Properties predicted by machine learning for real and hypothetical materials (not first-principles results).

We ran ML-r2SCAN on Li3Hf6Ga3SiO20 in C2/m and found that its electronic permittivity is 3.63.

We ran ML-r2SCAN on gadolinium oxysulfide in P-3m1 and found that its electronic permittivity by r2SCAN is 4.93.

When FrIn5S8 in F-43m is calculated with ML-r2SCAN, the electronic permittivity by r2SCAN is 6.53.

When SrIn2GeO6 in Cmc21 is calculated with ML-r2SCAN, the electronic permittivity by r2SCAN is 3.64.

We ran ML-HSE06 on Gd2Hf2O7 in Fd-3m and found that its electronic permittivity is 4.05.

We ran ML-r²SCANh on MgGa18As9P9S in P1 and found that its electronic permittivity is 9.4.

When YF3 in P-3m1 is calculated with ML-r2SCAN, the electronic permittivity by r2SCAN is 2.57.

We ran ML-r2SCAN on Mg2Nb2O7 in Ima2 and found that its electronic permittivity is 4.52.

When Mg2CdTeO2 in Cmc2_1 is calculated with ML-r²SCAN and r²SCAN+rVV10, the electronic permittivity is 4.74.

When MgAl6SiAs8 in P-42_1m is calculated with ML-r²SCANh, the electronic permittivity is 8.00.

When Ga2Se2S in Cc is calculated with ML-r2SCAN, the electronic permittivity is 6.30.

When AgAlW2O8 in P-1 is calculated with ML-r2SCAN, the electronic permittivity is 4.25.

We ran ML-r2SCAN on LiHoCaWN4 in Pc and found that its electronic permittivity is 5.36.

When PrDyO2F2 in P4/nmm is calculated with ML-r2SCAN, the electronic permittivity is 3.42.

We ran ML-r²SCAN and r²SCAN+rVV10 on Ba4Bi2O in I4mm and found that its electronic permittivity is 8.8.

We ran ML-r²SCAN and r²SCAN+rVV10 on SrCuLaTeSe2 in Cmcm and found that its electronic permittivity is 6.68.

We ran ML-r2SCAN on Ge2S4F in C2/c and found that its electronic permittivity by r2SCAN is 4.25.

We ran ML-r²SCAN and r²SCAN+rVV10 on BaSrCa2Se4 in P2/m and found that its electronic permittivity is 4.93.

We ran ML-r2SCAN on Na4Al3Ti3O12Cl in P-43n and found that its electronic permittivity is 2.47.

We ran ML-HSE06 on Ce2GdIn3H2O8 in P-1 and found that its electronic permittivity is 4.50.

When ZnAl2SnN4 in I-42m is calculated with ML-r2SCAN, the electronic permittivity is 5.29.

When CaSr2Sc2O7·H2O in Aea2 is calculated with ML-r2SCAN, the electronic permittivity is 3.52.

When Mg3CdAgAsS7 in P1 is calculated with ML-HSE06, the electronic permittivity is 4.85.

We ran ML-r2SCAN on calcium carbonate in Pmmn and found that its electronic permittivity is 2.85.